Learned estimates of DFT results for possibly hypothetical materials (not calculations).

[ML-r2SCAN] Co3Al2Si3 [Aem2]: universal anisotropy index = 0.176
[ML-r2SCAN] In2MnSn2Ta2Y [P4/mmm]: universal anisotropy index = 0.44
[ML-r²SCAN+rVV10] Ca5O2P2 [Ima2]: universal anisotropy index = 0.38
[ML-r2SCAN] CaCu4P3 [P4/mmm]: universal anisotropy index = 0.30
[ML-r2SCAN] AlK3Si3 [Immm]: universal anisotropy index = 1.03
[ML-r2SCAN] CrGe3 [P-4m2]: universal anisotropy index = 0.34
[ML-r2SCAN] Ga6LaNi4 [I-42m]: universal anisotropy index = 0.188
[ML-r2SCAN] GeSc4 [I4/mmm]: universal anisotropy index = 0.88
[ML-r2SCAN] Sc4TiPt5 [C2/m]: universal anisotropy index = 0.86
[ML-r2SCAN] Ge3NbSm [P6_3/mmc]: universal anisotropy index = 0.080
[ML-r2SCAN] Sr2GaScS5 [Cmc21]: universal anisotropy index = 0.57
[ML-r2SCAN] Al3Ti2Y [Imma]: universal anisotropy index = 0.88